# Predictions of a model fitted to DFT for possibly hypothetical materials (not first-principles results)

We ran ML-r2SCAN+rVV10 on In4Te9As6S6 [C2/c] and found that its isotope-pure κph at T = 300 K, averaged over directions (BTE, r2SCAN) is 0.84 W/(m K). When ZrAgInSn intermetallic [Pmmm] is calculated with ML-r²SCAN, the Drude plasma energy ħΩ_p is 5.12 eV. When boron incorporated on the sulfur sublattice in Cu₂ZnGeSe₂S₂ [Pmn2₁] is calculated with ML-r2SCAN with HSE06 band edges (remark: further charges may be stable), the (0/-1) defect level above the top of the valence band is 0.46 eV. When SrIn2P2 [P63/mmc] (at 300 K) is calculated with ML-r²SCAN, the lattice thermal conductivity without isotope scattering is 7.3 W/(m K).